Rough figures, taken from calculations and perturbed at random.

The approximate HSE result for the Em along [0 1 0] of Mn_{i} migration in β-Ga2O3 (q=+3, unpaired electrons: 4) is 0.86 eV.
When diffusion of sulfur-site selenium via sulfur vacancies in bulk 2H-MoS2 (q=0) (remark: At the highest saddle the closed shell isn't the lowest electronic state; If the spin changes on the way, to 2 unpaired electrons, the barrier in r2SCAN could be as low as 2.49 eV; If the spin changes on the way, to 2 unpaired electrons, the barrier in HSE06 could be as low as 2.41 eV) is treated with approximate r²SCAN, the 2D migration barrier in the (0 0 1) plane is 3.0 eV.
The 3D migration energy barrier Em obtained with approximate r²SCAN for diffusion of tantalum-site aluminum via tantalum vacancies in rocksalt TaC (remark: The lowest form has the vacancy as far from the guest as the definition allows, so they may repel, and be kept together only by the definition) is 4.78 eV.
Our approximate r²SCAN estimate of the 3D migration energy barrier Em for O_{i} migration in fcc Cu is 1.1 eV.
For the 2D migration barrier in the (1 0 0) plane of F migration by the interstitial mechanism in HfO2 (P21/c, monoclinic, charge +1) (remark: The r2SCAN search in 96 sites also met a path whose top is at only about 1.8 eV; At the highest saddle the closed shell isn't the lowest electronic state; If the spin changes on the way, to 2 unpaired electrons, the barrier in r2SCAN could be as low as 1.86 eV; If the spin changes on the way, to 2 unpaired electrons, the barrier in HSE06 could be as low as 2.31 eV), approximate r²SCAN yields about 1.75 eV.
Approximate r²SCAN | O_{i} migration in bcc Mo | 3D migration energy barrier Em | about 0.35 eV
The approximate HSE functional places the Em along [1 -1 1] for He migration by the interstitial mechanism in Y3Al5O12 (Ia-3d, garnet, charge 0) at 0.79 eV.
